Values estimated by a neural network for materials that may not exist (not calculations).

Ba₂ZnSb₂ in Ibam, at 300 kelvin | ML-r2SCAN+rVV10 | tunnelling percent of conductivity: 7.0